# Neural-network predictions

[ML-DFT (r2SCAN)] stack with a mixed oxide of niobium (75%) and lead (25%) between amorphous SiO₂ and amorphous HfO₂ (remark: a learned potential made the glass; this method failed a lab check; the HfO2 is largely crystalline): threshold shift = -0.364 V